About these data: all values are estimated by a machine-learned model of the named method and are neither calculated nor measured. Some random noise has been added.

ML-r²SCAN | one Zn atom in an interstitial position at the interface of Si (001) with an overlayer of Hf5Ge3 (remark: an idealized interface) | interfacial segregation energy (energy at the preferred interface site, taking the semiconductor interior as zero) | -2.5 eV
For substitutional Mg on the Si site at the interface of Mo2C (ζ-Fe2N type) on SiGe (001) (remark: an idealized interface), ML-r²SCAN gives the interface segregation energy as about -2.22 eV.
In the ML-r²SCAN description of an extra Au atom between lattice sites at the interface that Si (111) forms with Rh2Sn (relaxed from COD 1522864) (remark: an idealized interface), the interfacial segregation energy is -2.6 eV.
ML-r²SCAN puts the segregation energy (dopant energy at the best interface site minus that inside the semiconductor) for the Ta interstitial sitting between the WSi2 film and the Ge (001) surface (remark: an idealized interface) at -3.8 eV.
[ML-r²SCAN] The solute segregation energy (energy with the dopant at its preferred interface site less that with it in the semiconductor) for the Au_i defect placed at the TaSi2-on-Ge (111) interface (remark: an idealized interface) is about -2.5 eV.
ML-r²SCAN energy of segregation (dopant at the optimal interface site minus dopant in the semiconductor) for the B_Si substitutional defect at the Si (110) face beneath a layer of Sr (remark: an idealized interface): -0.51 eV.
Based on ML-r²SCAN, the interfacial segregation energy (energy at the preferred interface site, taking the semiconductor interior as zero) for a substitutional As atom at the interface of Si (111) with an overlayer of NiGa (remark: an idealized interface) is estimated at -0.5 eV.
